# Learned estimates of DFT results for real and hypothetical materials

Crystal  Symmetry  Functional  Result
monoclinic Cs$_2$LiAsO$_4$  P2$_1$/m, No. 11  ML-r²SCAN shifted to the HSE06 gap  direct absorption at 589 nm 0.0 per μm
cubic Sc$_8$Zn$_{35}$InCu$_{28}$Ni$_2$  Fm$\bar{3}$m, No. 225  ML-r²SCAN  bulk over shear modulus 2.47